* monoclinic Bi1 O8 Sc3 Zr1 [P2_1, monoclinic]: ML-HSEsol predicted band gap 4.37 eV
* triclinic Hf7 N4 O8 [P-1, triclinic]: ML-GW (G0W0@r2SCAN) predicted band gap 4.45 eV
* monoclinic F4 H4 Mg4 O1 S3 [Cm, monoclinic]: ML-HSE06 hybrid DFT predicted band gap 4.37 eV
* orthorhombic H11C11I2NO7 [Cmmm, orthorhombic]: ML-HSE06 hybrid DFT predicted band gap 3.22 eV
* Mg2Ti2(TeO6)(LaO3)2 [C2]: ML-HSE06 hybrid DFT predicted band gap 4.57 eV
* trigonal B6 Cr1 Dy5 O18 [P-3, trigonal]: ML-HSE06 hybrid DFT (remark: 4f levels left out) predicted band gap 5.24 eV
* monoclinic Bi1 Li1 O6 Si2 [C2/c, monoclinic]: ML-DD-RSH-CAM with spin-orbit coupling predicted band gap 6.09 eV
* rhombohedral Bi1 I3 [R-3c, rhombohedral]: ML-HSE06 hybrid DFT predicted band gap 2.52 eV
* monoclinic O9 V3 Y1 [C2/c, monoclinic]: ML-GW (G0W0@r2SCAN) predicted band gap 5.06 eV
* triclinic MgZnC8O8N12H20I4 [P-1, triclinic]: ML-HSE06+D3 predicted band gap 4.45 eV
* monoclinic C11H21SrO7 [P2_1, monoclinic]: ML-HSE06 hybrid DFT predicted band gap 6.50 eV
* tetragonal Ba1 Nb4 O12 Sr1 [P4/mmm, tetragonal]: ML-HSE06 hybrid DFT predicted band gap 2.78 eV
* Lu12RuP3O28 [C2]: ML-HSE06 hybrid DFT predicted band gap 2.36 eV
* AuScZnS [P3m1]: ML-DD-r2SCANH with spin-orbit coupling predicted band gap 0.41 eV
* triclinic F15 O3 Ti1 V4 [P1, triclinic]: ML-HSE06 hybrid DFT predicted band gap 3.03 eV
* trigonal Ba3 Ca1 O6 Sn2 [P-3m1, trigonal]: ML-HSE06 hybrid DFT predicted band gap 2.62 eV
* MgH2Cl2 [C2/m]: ML-HSE06 hybrid DFT predicted band gap 7.35 eV
* monoclinic K3 Nb2 Rb3 S4 Se4 [P2_1/m, monoclinic]: ML-HSE06 hybrid DFT predicted band gap 2.66 eV
* tetragonal Cd1 Mg1 Se2 [I-42d, tetragonal]: ML-HSE06+D3 predicted band gap 2.59 eV
* orthorhombic Ca3 In2 Zn2 [Cmmm, orthorhombic]: ML-HSE06 hybrid DFT predicted band gap 0.00 eV
* monoclinic F19 H13 S1 [C2/c, monoclinic]: ML-HSE06 hybrid DFT predicted band gap 9.12 eV
* C12H36Br2P4Mo [I-42m]: ML-HSE06 hybrid DFT predicted band gap 2.28 eV
* orthorhombic Ni1 Pd1 S2 [Pmmm, orthorhombic]: ML-HSE06 hybrid DFT predicted band gap 0.38 eV
* monoclinic Br2 F10 Li7 P1 Se4 [C2, monoclinic]: ML-HSE06 hybrid DFT predicted band gap 2.66 eV